Estimates for ideal, clean interfaces

| compound | functional | remark | work of separation [J m⁻²] |
|---|---|---|---|
| film of TiN(100) (Fm-3m) on Ca3SnO(100) (Pm-3m) | ML-r2SCAN+rVV10 | this method failed a lab check: work of separation | 0.74 |
| film of SrCaSi(100) (Pnma) on GdVO4(110) (I4_1/amd) | ML-r2SCAN+rVV10 | - | 1.15 |
| film of Si(100) (Fd-3m) on NaRhO2(10-14) (R-3m) | ML-r2SCAN+rVV10 | - | 2.28 |
| CaF2(111) covered by Zn(0001) | ML-r2SCAN+rVV10 | this method failed a lab check: a work of adhesion's change between two substrates | 0.38 |
| film of CeO2(111) (Fm-3m) on Tl2PtCl6(111) (Fm-3m) | ML-r2SCAN+rVV10 | - | 0.52 |
| film of Bi12SiO20(110) (I23) on AgSbF6(110) (Ia-3) | ML-r2SCAN+rVV10 | - | 0.55 |
| R-3m HgIn(01-12) on P41212 TeO2(100) | ML-r2SCAN+rVV10 | this method failed a lab check: work of separation | 0.79 |
| Fm-3m LaSb(100) on I4/mcm Hf2Si(001) | ML-r2SCAN+rVV10 | - | 2.21 |
| film of ScPt(110) (Pm-3m) on Sr3Sn2O7(100) (Cmcm) | ML-r2SCAN+rVV10 | this method failed a lab check: work of separation | 1.25 |
| film of RbNdS2(10-14) (R-3m) on InSb(110) (F-43m) | ML-r2SCAN+rVV10 | - | 0.37 |
| Fd-3m Si(110) on R-3m RbNdSe2(10-14) | ML-r2SCAN+rVV10 | - | 0.72 |
| film of Zn(0001) (P6_3/mmc) on Ag2BaGeS4(001) (I-42m) | ML-r2SCAN+rVV10 | this method failed a lab check: work of separation | 0.57 |
| P63/mmc Lu(10-10) on I-42m Ag2BaGeS4(100) | ML-r2SCAN+rVV10 | this method failed a lab check: work of separation | 2.73 |
| film of Ag(110) (Fm-3m) on PdCoO2(01-15) (R-3m) | ML-r2SCAN+rVV10 | - | 1.94 |
| film of TiC(100) (Fm-3m) on PaN(100) (Fm-3m) | ML-r2SCAN+rVV10 | - | 2.52 |
| film of W(110) (Im-3m) on LiZnN(110) (F-43m) | ML-r2SCAN+rVV10 | this method failed a lab check: work of separation | 2.85 |